Approximate values from a learned model for materials that may not exist (not calculations)

orthorhombic TaLa3O7 (Cmcm) was studied in ML-DFT-HSE06, where its estimated energy band gap equals 5.09 eV.
Within ML-r²SCAN+rVV10, In3AsP2 (Cc) (at 300 K) is found to have a lattice thermal conductivity without isotope scattering of 33 W/m·K.
a-As86Se14 (at.%) was studied in ML-r²SCAN+D3 (remark: a learned potential made the glass), where its ΔE_f equals 0.06 eV atom⁻¹.
cubic Bi12SiO20 (I23) was studied in ML-DFT-r2SCAN, where its electronic contribution to the dielectric constant from r2SCAN equals 5.54.
tetragonal BeSe (P4/nmm) was studied in ML-r²SCAN+rVV10, where its hole mass equals 0.66 m_e.
a-H57B31N8C4 (2.368 g/cc) was studied in ML-DFT-r2SCAN (remark: a learned potential made the glass), where its dielectric constant κ (static) equals 7.8.
Within ML-r²SCAN+rVV10, quasi-harmonic to first order, orthorhombic Ge2CdOS2 (Cmc21) is found to have an average linear CTE at 300 K (r2SCAN) of 10.6 ppm/°C.
Within ML-DFT-HSE06, orthorhombic V3CoO8 (Iba2) is found to have a high-frequency dielectric constant ε_∞ of 4.71.
Within ML-DFT-r2SCAN, amorphous Si59Al17Ge14Ca10 oxide (remark: a learned potential made the glass) is found to have a dielectric constant κ (static) of 5.50.
monoclinic ZnBa2SbP (P21/m) was studied in ML-DFT-HSE06, where its estimated energy band gap equals 0.88 eV.
Within ML-r²SCAN+rVV10 with HSE06 band edges, an Immm K2PtS2(001)/I4/mmm Ca4Sb2O(001) heterostructure is found to have a valence-band edge of the film above that of the substrate of -0.98 eV.
Within ML-DFT-r2SCAN, amorphous Al44Si38Ta18 oxide (remark: a learned potential made the glass) is found to have a ΔE_f of -2.99 eV atom⁻¹.
A Mg dopant on an Y site in tetragonal YOF (P4/nmm) was studied in ML-DD-RSH-CAM (remark: further charges may be stable), where its (-/0) acceptor level above the valence band equals 2.22 eV.
a-SiO2–SrO (89 mol% SiO2, 11 mol% SrO) was studied in ML-DFT-r2SCAN (remark: a learned potential made the glass), where its ΔE_f equals -2.96 eV atom⁻¹.
bilayer VPS4 was studied in ML-r²SCAN+rVV10 (remark: this method failed a lab check), where its energy per unit area required to separate the layers equals 0.246 J m-2.
monoclinic SnPd6Ba2Sb (C2/m) was studied in ML-DFT-r2SCAN, where its Drude plasma frequency equals 2.87 eV.
Within ML-r²SCAN+rVV10, La(111) on HfC(110) (rock salt structure) (remark: this method failed a lab check) is found to have a reversible work per unit area to separate the interface into two free surfaces of 3.83 J m-2.
monoclinic YRaF5 (C2/c) was studied in ML-DFT-r2SCAN, where its hole mass equals 7.8 m_e.
Within ML-r²SCAN, quasi-harmonic to first order, orthorhombic ScCa2SbO6 (Pnma) is found to have an average linear CTE at 300 K (r2SCAN) of 8.1 ppm/°C.
Within ML-DFT-HSE06, Ta vacancy in GaTaO4 (Pbcn) (remark: further charges may be stable) is found to have a (-/0) acceptor level above the valence band of 1.78 eV.
Within ML-DFT-r2SCAN, the neutral N vacancy in rhombohedral HfY4N5 (R-3m) (N-rich conditions) is found to have an E_f of 4.22 eV.
Within ML-DFT-r2SCAN, the (011) surface of Ti2Zn (Fddd) is found to have a workfunction of 3.79 eV.
Within ML-r²SCAN with HSE06 band edges, chromium monosilicide on top of silicon(111) (remark: this method failed a lab check) is found to have an n-type Schottky barrier height of 0.49 eV.
Within ML-r²SCAN+rVV10, rhombohedral Nb3Tl2Po6 (R32) is found to have an estimated energy band gap of 0.00 eV.
a-(B2O3)0.6(ZnO)0.4 was studied in ML-r²SCAN+rVV10 (remark: a learned potential made the glass), where its energy of formation equals -2.33 eV atom⁻¹.
A Se dopant on an O site in Zn3Ca3Te2O12 garnet was studied in ML-r²SCAN with HSE06 band edges (remark: further charges may be stable), where its (-/0) acceptor level above the valence band equals 4.08 eV.
Within ML-DFT-r2SCAN, tetragonal AlBa8 (I4/mmm) is found to have an estimated energy band gap of 0.00 eV.
The (0001) surface of Tc5Si3 (P63/mcm) was studied in ML-DFT-r2SCAN, where its workfunction equals 4.26 eV.
Fr3Al2SnSe12Cl3O23 (I-4) was studied in ML-r²SCAN+rVV10, where its CBM effective mass equals 4.9 m_e.
Ti55W32Sn13 metallic glass (at.%) was studied in ML-DFT-r2SCAN (remark: a learned potential made the glass; the modulus is about 15% above a fully relaxed glass's), where its Young's modulus equals 115 GPa.
Within ML-r²SCAN+rVV10, P21/c Pt5Se4(001) on Pm-3n trivanadium silicide (100) (remark: this method failed a lab check) is found to have a work per unit area to separate the interface into two free surfaces of 3.00 J m-2.
Within ML-r²SCAN+rVV10, La2CuTi3O10 (I-4m2) is found to have an estimated energy band gap of 1.04 eV.